Values estimated by a neural network for materials that may not exist (not simulated directly).

[ML-DFT (r2SCAN)] CsCu2TaSe4 [Ama2]: m_h = 1.55 m_0